Estimates for ideal, clean interfaces

Task: estimate the ML-r2SCAN+rVV10 result for the BaNbO₃(100)/MgO(100) interface (remark: this method failed a lab check: work of separation).
Answer: work of separation 2.14 J/m²

Q: What does ML-r2SCAN+rVV10 give for CuZn(110)/rhenium trioxide-structured ReO₃(110) (remark: this method has passed no lab check, and failed one on pairs that react)?
A: The work of separation is 1.09 J/m².

Q: What does ML-r2SCAN+rVV10 give for R-3c Ni3C(01-12) on P42/nmc Nb4O5(100)?
A: The work of separation is 3.74 J/m².

Task: estimate the ML-r2SCAN+rVV10 result for the ScB₁₂(100)/Pb(100) interface.
Answer: work of separation 1.27 J/m²